Crystal; Space group; Functional; Plasmonic quality −ε1/ε2 at 633 nm
Nb6PPt; Pm-3, #200; ML-r2SCAN meta-GGA; 0.19